Predictions of a model fitted to DFT

crystal & symmetry & system & method & ionization energy [eV] \\
\hline
Cs$_2$LiC$_6$N$_9$(10$\bar{1}$0) & P6$_3$/m, #176 & from the bulk band edges & ML-r2SCAN & 5.92 \\
Rb$_2$NpO$_4$(103) & I4/mmm, #139 & from the bulk band edges & ML-HSE06 & 5.63 \\
BaSi$_2$O$_2$N$_2$(010) & Pbcn, #60 & from the bulk band edges & ML-HSE06 & 4.99 \\
monoclinic FeMoO4F & C2/c & (010) facet, from the bulk band edges & ML-r2SCAN & 8.65 \\
RaBiO$_3$(11$\bar{3}$) & P2$_1$/c, #14 & from the bulk band edges & ML-HSE06 & 4.90 \\
FePO$_4$-II(110) & - & from the bulk band edges & ML-HSE06 & 10.17 \\
Mn$_3$(YO$_3$)$_2$(210) & Pnnm, #58 & from the bulk band edges & ML-HSE06 & 4.83 \\
AlGa$_2$N$_3$(100) & Cmc2$_1$, #36 & from the bulk band edges & ML-HSE06 & 6.73 \\
B$_4$SbAs$_3$(100) & P$\bar{4}$3m, #215 & from the bulk band edges & ML-HSE06 & 5.13 \\
BaY2O4 & Pnma & (010) surface, from the bulk band edges & ML-HSE06 & 5.08 \\
Ba$_3$Br$_2$F$_4$(100) & Cmm2, #35 & from the bulk band edges & ML-HSE06 & 7.01 \\
K2SnTe5 & I4/mcm & (101) surface, from the bulk band edges & ML-HSE06 & 4.63 \\
Na$_8$ZrO$_6$(10$\bar{1}$0) & R$\bar{3}$, #148 & from the bulk band edges & ML-HSE06 & 4.01 \\
Mg$_3$TiO$_5$(001) & Cmme, #67 & from the bulk band edges & ML-HSE06 & 7.01 \\
FeBF6 & R-3 & (01-12) surface, from the bulk band edges & ML-r2SCAN+U & 10.94 \\
NiWO$_4$(110) & C2/m, #12 & from the bulk band edges & ML-r2SCAN+U & 7.57 \\